Rough figures, taken from calculations and perturbed at random

zinc-blende GaP, interstitial hydrogen
functional: approximate HSE06
transition level above valence band (+1/-1): 1.33 eV